However they are worded, all statements below give machine-learned estimates of the named method's results, not calculations or measurements. Some random noise has been added.

Turning to one Sc atom in an interstitial position at the LaCu₂/Si (001) interface (remark: an idealized interface), the estimated DFT-r2SCAN dopant segregation energy amounts to -2.9 eV.
For a scandium interstitial next to magnesium substituting for gallium (Sc_i–Mg_Ga) in 3C-GaP, the estimated DFT-HSE06 binding energy (positive means attraction) for neutral defects is 2.5 eV.
For a Si-on-Al substitution adjacent to an Al monovacancy in B3 aluminum arsenide, the pairing energy for neutral defects (energy cost of separating the pair) at the estimated DFT-HSE06 level of theory is 2.25 eV.
The predicted relaxed work of separation for Pt (111) deposited over 4.3e14 O atoms per square centimetre on MgGa₂O₄ (001) (spinel type) (remark: this method failed a lab check: a work of adhesion's change between two substrates), using estimated r2SCAN+rVV10, is 0.6 J/m².
The estimated DFT-HSE06 binding energy (positive if they attract) (between neutral defects) for the Cl_i–Al_i complex in wurtzite GaN (P6_3mc) is 2.4 eV.
The estimated DFT-HSE06 value of the association energy (neutral defects, positive = bound) for Li on the Zn site neighboring Zr at an interstitial site (Li_Zn–Zr_i) in wurtzite ZnO (P63mc) is 4.6 eV.
Method: estimated r2SCAN+rVV10; property: relaxed separation work; structure: Au (111) deposited over C at 3.3 atoms per nm² on Mo-terminated Mo₂B (001) (CuAl2 type) (remark: this method has passed no lab check, and failed one on pairs that react); value: 2.8 J/m².
For the vacancy-phosphorus pair ($\mathrm{Vac_{Mo}}$–$\mathrm{P_{Mo}}$) in 2H-MoS$_{2}$, the estimated DFT-HSE06 binding energy (positive if they attract) (between neutral defects) is 0.9 eV.
Question: For a S–vacancy defect pair (S_i–V_O) in α-tin(II) oxide (P4/nmm), what is the pairing energy (positive means attraction) for neutral defects in estimated DFT-HSE06? Answer: about 2.11 eV.
Estimated DFT-HSE06 predicts the binding energy of the complex for neutral defects (positive means attraction) for substitutional nickel complexed with a titanium interstitial defect (Ni_Ge–Ti_i) in Ge to be 2.1 eV.
According to estimated r2SCAN+rVV10, the relaxed work of separation for Au (111) on SiC (110) (zinc blende structure) with 8.5e14 atoms/cm² of B trapped beneath the film (remark: this method failed its lab check) equals about 3.4 J/m².
We report the estimated DFT-HSE06 association energy (neutral defects, positive = bound) for a vacancy of O next to interstitial O in α-quartz SiO2 (P3221) as 8.1 eV.
At the estimated DFT-HSE06 level, the binding energy (positive if they attract) (between neutral defects) for the Ga–Bi complex (GaSi–BiSi) in zincblende SiGe (an ordered alloy) is about 1.8 eV.
The estimated DFT-HSE06 number for the Eb (> 0 is attractive) for neutral pair from neutral constituents of interstitial Cl next to interstitial Ta in diamond cubic Si (Fd-3m) is about 0.6 eV.
Using estimated DFT-r2SCAN, we find that the interfacial segregation energy for Sb substituting for Si in the interfacial region of a-HfO₁.₂₂N₀.₅₂/SiGe (001) (remark: an idealized interface; a learned potential made the glass) is 0.0 eV.
The value we adopt for the estimated DFT-r2SCAN work of separation after relaxation of a layer of Ni (111) on a substrate of ZrO₂ (101) (tetragonal zirconia structure) with 4.4e14 atoms/cm² of B sandwiched between them (remark: not checked against measurements) is 1.73 J/m².
For the segregation energy (energy change on moving the dopant from inside the semiconductor to its most stable interface site) of substitutional Sb at the interface of Si (001) with an overlayer of RhGe (remark: an idealized interface), estimated DFT-r2SCAN yields -0.55 eV.
